Learned estimates of DFT results for real and hypothetical materials (not first-principles results)

ML-r2SCAN meta-GGA predicts that amorphous La70Ta30 oxynitride with 29% N (remark: a learned potential made the glass) has a ΔEf of -2.72 eV per atom. ML-r2SCAN meta-GGA gives XeCl2 (P-3m1) (remark: without LO-TO splitting) an ω_max(Γ) of 292 cm-1.